Surrogate-model predictions

PrHg(111) [Pm-3m] grown on V(110) [Im-3m] by ML-estimated r²SCAN+rVV10 → work of separation 2.63 J/m²
Fm-3m LaH2(111) on C2/c LaNbO4(22-1) by ML-estimated r²SCAN+rVV10 (remark: this method failed a lab check: work of separation) → work of separation 1.54 J/m²
P63/mmc Tm(10-10) on Pm-3m SrHg(100) by ML-estimated r²SCAN+rVV10 → work of separation 1.97 J/m²
CaSe(100) [Fm-3m] grown on Cu<sub>2</sub>CdGeSe<sub>4</sub>(001) [I-42m] by ML-estimated r²SCAN+rVV10 → work of separation 0.63 J/m²
Fe(100) [Im-3m] grown on MgB<sub>2</sub>(10-11) [P6/mmm] by ML-estimated r²SCAN+rVV10 → work of separation 3.98 J/m²
MoO<sub>2</sub>(100) [P2<sub>1</sub>/c] grown on Pt(100) [Fm-3m] by ML-estimated r²SCAN+rVV10 → work of separation 2.09 J/m²
CsCl(100) [Pm-3m] grown on AgGaS<sub>2</sub>(101) [I-42d] by ML-estimated r²SCAN+rVV10 → work of separation 0.65 J/m²
ScSi(001) [Cmcm] grown on GaP(100) [F-43m] by ML-estimated r²SCAN+rVV10 (remark: this method failed a lab check: work of separation) → work of separation 2.09 J/m²